Estimates for ideal, clean interfaces

crystal  method  remark  ideal work of separation (W_sep) [J/m2]
AlB2-type YbSi2(11-20)/hexagonal CdS(10-10) stack  ML-predicted r2SCAN+rVV10  this method failed a lab check: work of separation  1
TaN(10-10) [P-6m2]/monoclinic Al2O3(100) stack  ML-predicted r2SCAN+rVV10  this method failed a lab check: work of separation  2.02
AlB2-type YSi2(11-20)/orthorhombic PdGe(011) stack  ML-predicted r2SCAN+rVV10  -  1.64
hexagonal Ta4AlC3(0001)/tetragonal Pt3Ge(101) stack  ML-predicted r2SCAN+rVV10  -  5.03
4H SiC(0001)A/cubic Rb2O(111) stack  ML-predicted r2SCAN+rVV10  -  0.57
tetragonal ZrO2(001)/ilmenite-type CaSnO3(0001) stack  ML-predicted r2SCAN+rVV10  -  0.72
bcc Mo(100)/wurtz-stannite AgCd2GaS4(100) stack  ML-predicted r2SCAN+rVV10  this method failed a lab check: work of separation  2.75
hexagonal NbN(10-10)/anti-Ruddlesden-Popper Ca4P2O(001) stack  ML-predicted r2SCAN+rVV10  this method failed a lab check: work of separation  1.28
tetragonal BaMoO4(001)/hexagonal ZnS(10-10) stack  ML-predicted r2SCAN+rVV10  -  0.57
tetragonal Sr2Nb5O9(001)/cubic Ge(111) stack  ML-predicted r2SCAN+rVV10  this method failed a lab check: work of separation  1.44
F-43m InSb(111)A on R-3m B6O(0001)  ML-predicted r2SCAN+rVV10  -  1.94
hexagonal Zn(10-10)/rhombohedral Sr3P2O8(01-15) stack  ML-predicted r2SCAN+rVV10  this method failed a lab check: work of separation  0.66
hexagonal Cr2AlC(0001)/orthorhombic Cu3Sn(100) stack  ML-predicted r2SCAN+rVV10  -  4.2
orthorhombic Rb2S3(010)/tetragonal TmOI(001) stack  ML-predicted r2SCAN+rVV10  -  0.31
tetragonal CuAl2(110)/cubic InP(111)B stack  ML-predicted r2SCAN+rVV10  this method failed a lab check: work of separation  1.6
Pu2C3-type Y2C3(110)/β-ZrMo2O8(001) stack  ML-predicted r2SCAN+rVV10  this method failed a lab check: work of separation  2.88